Surrogate-model predictions for possibly hypothetical materials (not calculations)

formula & space group & theory & B$_0$ [GPa] \\
\hline
tetragonal Ag$_4$BaFeGe$_2$Sb & P4/mmm, No. 123 & ML-r²SCAN & 71 \\
hexagonal NbSb$_2$ (niobium diantimonide) & P6$_2$22, No. 180 & ML-r²SCAN+rVV10 & 114 \\
cubic C$_6$Pd$_9$Ru$_3$Zn$_2$ & I$\bar{4}$3m, No. 217 & ML-LDA & 239 \\
triclinic As$_2$Pt$_2$Tl & P1, No. 1 & ML-PBEsol & 97 \\